Surrogate-model predictions for real and hypothetical materials (not first-principles results):

Compound  Functional  Remark  Work of separation [J/m²]
TiN(001) bonded to rock salt-type VN(001)  ML-r²SCAN+rVV10  this method failed a lab check  1.3
Nb(110) bonded to M′-fergusonite-type YTaO4(−111)  ML-r²SCAN+rVV10  this method failed a lab check  1.8
Ir(001) bonded to CrB-type NbB(010)  ML-r²SCAN+rVV10  this method failed a lab check  5.8
CoAl(110) bonded to anti-rutile-type Ti2N(101)  ML-r²SCAN+rVV10  this method failed a lab check  3.1
Pt3Sn(111) bonded to W-terminated tungsten carbide-type WC(0001)  ML-r²SCAN+rVV10  this method failed a lab check  4.7
NiAl(110) bonded to rock salt-type LiCl(001)  ML-r²SCAN+rVV10  this method failed a lab check  0.2
Bi(0001) bonded to X1 oxyorthosilicate-type La2SiO5(100)  ML-r²SCAN+rVV10  this method failed a lab check  0.4
AgMg(110) bonded to scheelite-type PbWO4(101)  ML-r²SCAN+rVV10  this method failed a lab check  0.7